These calculated values have been blurred a little, so none is exact.

The approximate HSE06 (Ansatz, on a learned potential's structure, mesh ang: 24) number for the segregation energy normalized by the number of defects of a Σ5(210) iridium grain boundary with silicon occupying interstitial position 1 is -1.25 eV.
Note on a Σ7(123) grain boundary in Mo with S in hole 1 and C in hole 3 and S for its tight atom: segregation energy normalized by the number of defects with approximate DFT (r2SCAN) is -1.84 eV.
For a system consisting of a Σ13(320) grain boundary in Rh with N for its tight atom, the approximate DFT (r2SCAN) segregation energy normalized by the number of defects is 0.20 eV.
The predicted segregation energy normalized by the number of defects for a Ru (112̄1) grain boundary with interstitial S at sites 1 and 2 and substitutional S at both the loose and tight sites, using approximate HSE06 (Ansatz, on a learned potential's structure, coarse mesh), is about -2.0 eV.
Here the segregation energy normalized by the number of defects for a (10-15) grain boundary in Ru with C in hole 1 and C in hole 3 and O for its tight atom is given by approximate r²SCAN (Ansatz, on a learned potential's structure, grain ang: 15, mesh ang: 48, relaxed ang: 10) as about -1.40 eV.
The approximate DFT (r2SCAN) prediction for the segregation energy normalized by the number of defects of the (213̄0) grain boundary of Ru interstitially co-doped with O at site 1 and C at site 2 is about -1.28 eV.
The value we adopt for the approximate r²SCAN (Ansatz, on a learned potential's structure, mesh ang: 32) segregation energy normalized by the number of defects of a (202̄3) grain boundary in Ru with interstitial O at site 3 is -1.09 eV.
Checked the approximate r²SCAN (Ansatz, on a learned potential's structure, mesh ang: 32) segregation energy normalized by the number of defects for the C-doped Mo Σ5(310) GB (tight-site substitution) and got -2.4 eV.
